{"compound": "V4W3Se12", "space_group": "Pmm2", "system": "(010) surface", "method": "ML-r²SCAN", "work function [eV]": 5.24}
{"compound": "Hf3MoC4", "space_group": "R-3m", "system": "(01-15) surface", "method": "ML-r²SCAN", "work function [eV]": 3.58}
{"compound": "a-Hf0.6Zr0.4O1.22N0.52/4H-SiC interface", "method": "ML-r2SCAN with hybrid band edges", "remark": "a learned potential made the glass; this method failed a lab check", "electron barrier [eV]": -0.09}
{"compound": "crystalline N3Hf gate electrode on a-HfO2", "method": "ML-r²SCAN", "remark": "a learned potential made the glass; this method failed a lab check", "effective work function [eV]": 4.11}
{"compound": "LiTlThS3", "space_group": "Cmcm", "method": "ML-HSE06", "electronic permittivity": 5.57}
{"compound": "FeIn2IrO8", "space_group": "Cmmm", "method": "ML-r²SCAN", "remark": "without LO-TO splitting", "highest zone-center phonon [cm⁻¹]": 746}
{"compound": "amorphous SiO2/HfO2 with an oxide layer of 75% Ga and 25% Y", "method": "ML-r²SCAN", "remark": "a learned potential made the glass; this method failed a lab check; the HfO2 is largely crystalline", "threshold shift [V]": -0.034}
{"compound": "CrMn2ZrNa2O9", "space_group": "P4_2nm", "method": "ML-r2SCAN+U and HSE06", "static dielectric constant": 21.9}